Task: estimate the ML-r2SCAN+rVV10 result for the (2 1 0) surface plane of AgGa3Te5 (P213) (from the bulk band edges).
Answer: ionization potential (IP) 5.28 eV